These calculated values have been blurred a little, so none is exact

* HfZrO4 (Pc), substitutional aluminum on the hafnium sublattice next to lanthanum substituting for hafnium, an ordered alloy: approximate HSE06 (remark: the host may rearrange around Al_Hf–La_Hf(+2); the host may rearrange around Al_Hf(+1); the host may rearrange around La_Hf(+1)) binding energy of the +2 complex 1.13 eV
* monoclinic HfO2 (P21/c), Li atom at an interstitial site: approximate HSE06 (remark: some electrons of Li_i(-1) may be the host's own) +1/-1 charge-state transition energy above the VBM 5.98 eV
* monoclinic Ga2O3, first-neighbour pair formed by N occupying one O site and the Ga monovacancy: approximate HSE06 (remark: N_O–v_Ga(-4) may not be converged; N_O–v_Ga can rearrange into a lower defect) thermodynamic -3/-4 level above the valence band 3.68 eV
* θ-Al2O3, substitutional F on the O sublattice next to N on the O site: approximate HSE06 association energy for F_O(+1) + N_O(-1) → F_O–N_O(0) 1.01 eV
* wurtzite AlN, nearest-neighbor pair of carbon in place of one nitrogen atom and a boron atom occupying an aluminum site: approximate HSE06 binding energy (positive if they attract) (between neutral defects) 0.84 eV